Properties predicted by machine learning for known or invented materials (not calculations)

W2MoTe2S4 (space group P1, no. 1) | ML-DFT-HSE06 | predicted band gap 0.78 eV
Hg3SeS2 (space group C2) | ML-GW (G0W0 from r2SCAN) | predicted band gap 2.19 eV
Ag5AlS4 (space group P-42_1m, no. 113) | ML-DFT-HSE06 | predicted band gap 1.45 eV
FrPuSbO6 (space group Imma, no. 74) | ML-DFT-HSE06 | predicted band gap 2.22 eV